Estimated by a model fitted to DFT

Compound  Functional  Remark  Work of separation [J/m²]
film of orthorhombic Pt₂Ge₃(201) on cubic ZrC(100)  estimated r2SCAN+rVV10  -  2.22
La₂SiO₅(1̄01) covered by Fe(110)  estimated r2SCAN+rVV10  this method failed a lab check: a work of adhesion's change between two substrates  1.34